YCu2/AlAs(110) contact by ML-DFT (r2SCAN) → interface energy -0.36 J m-2
Ru2Si/ZnTe(110) contact by ML-DFT (r2SCAN) → interface energy 1.32 J m-2
NbSn2/β-Ga2O3(100) contact by ML-DFT (r2SCAN) → interface energy 0.91 J m-2
NiB on ZnTe(001) by ML-DFT (r2SCAN) → interface energy 1.13 J m-2
Ta2Si on O-terminated diamond(001) by ML-DFT (r2SCAN) → interface energy -2.57 J m-2
ZrCu5 on AlGaSb2(001) by ML-DFT (r2SCAN) → interface energy 0.55 J m-2
HfCo on ZnO(000-1) by ML-DFT (r2SCAN) → interface energy -3.33 J m-2
Yb/diamond(110) contact by ML-DFT (r2SCAN) → interface energy 3.35 J m-2
Bi/GaP(001) contact by ML-DFT (r2SCAN) → interface energy 0.78 J m-2
Co2Si/Ge(111) contact by ML-DFT (r2SCAN) → interface energy 1.22 J m-2
W/ZnO(0001) contact by ML-DFT (r2SCAN) → interface energy -0.11 J m-2
Nb3Ir/β-Ga2O3(100) contact by ML-DFT (r2SCAN) → interface energy -0.26 J m-2
NbPtSi/Si(110) contact by ML-DFT (r2SCAN) → interface energy 1.01 J m-2
CuGa2/SiGe(110) contact by ML-DFT (r2SCAN) → interface energy 0.76 J m-2
Nb5Si3/GaN(10-10) contact by ML-DFT (r2SCAN) → interface energy 1.86 J m-2
Be/AlGaAs2(001) contact by ML-DFT (r2SCAN) → interface energy 1.64 J m-2
VNi2Ga on InGaP2(110) by ML-DFT (r2SCAN) → interface energy 0.44 J m-2
Mo3Si/GaN(0001) contact by ML-DFT (r2SCAN) → interface energy 1.86 J m-2
Pd/BP(110) contact by ML-DFT (r2SCAN) → interface energy -0.36 J m-2
YAu/4H-SiC(0001) contact by ML-DFT (r2SCAN) → interface energy 1.47 J m-2
Cu2Sb/In2AsP(001) contact by ML-DFT (r2SCAN) → interface energy 0.54 J m-2
NiB on AlAs(110) by ML-DFT (r2SCAN) → interface energy 1.01 J m-2
CuS2/Si(110) contact by ML-DFT (r2SCAN) → interface energy -0.37 J m-2
Sm/ZnSe(110) contact by ML-DFT (r2SCAN) → interface energy -3.59 J m-2